Approximate values: calculated results with some random noise added.

Property: E(+/0) - E_VBM; system: N on O's site next to Ti on Ga's site in β-Ga2O3 (C2/m); approximate HSE06 hybrid DFT value: about 1.83 eV.
Property: E(4+/2+) - E_VBM; system: a sulfur-for-oxygen substitution next to a tin-for-hafnium substitution in monoclinic hafnium oxide (P2_1/c) (remark: a level of S_O–Sn_Hf may be missing); approximate PBE0 value: about 1.95 eV.
Q: What is the approximate PBE0 E(-/2-) - E_VBM for a boron-for-silicon substitution next to a carbon-for-silicon substitution in β-silicon nitride? A: about 4.55 eV.
For a system consisting of a germanium-for-yttrium substitution next to the oxygen self-interstitial in cubic yttrium oxide (remark: Ge_Y–O_i(-1) is lower with its parts further apart), the approximate HSE06 hybrid DFT E(-/3-) - E_VBM is about 3.84 eV.
This section concerns Ge on Si's site in alpha-quartz SiO2 (P3221), whose E(0/-) - E_VBM in approximate PBE0 is 7.61 eV.
The approximate HSE06 hybrid DFT result for the E(2+/+) - E_VBM of Mg on Zn's site next to Sn on Zn's site in wurtzite ZnO (P63mc) is 2.09 eV.
The E(-/2-) - E_VBM that approximate r2SCAN meta-GGA assigns to Hf on Al's site next to Li on Al's site in wurtzite AlN (P63mc) (remark: at or just beyond a band edge in HSE06) is about 5.9 eV.
The approximate HSE06 hybrid DFT prediction for the E(0/-) - E_VBM of an oxygen-for-nitrogen substitution next to an aluminum vacancy defect in AlN (aluminum nitride) is about 2.11 eV.
Applied to a fluorine-for-oxygen substitution next to a nitrogen-for-oxygen substitution in beta-gallium oxide (C2/m), approximate r2SCAN meta-GGA gives the E(+/0) - E_VBM as about 1.18 eV.
Estimated E(0/-) - E_VBM for antisite arsenic on the gallium sublattice next to a gallium vacancy defect in GaAs (gallium arsenide) (remark: As_Ga–v_Ga can rearrange into a lower defect) (approximate HSE06 hybrid DFT): 0.07 eV.
The table lists the approximate PBE0 E(-/3-) - E_VBM for a carbon-for-oxygen substitution next to interstitial copper in alpha-alumina (remark: the host may rearrange around C_O–Cu_i(-3); a level of C_O–Cu_i may be missing) as 8.39 eV.
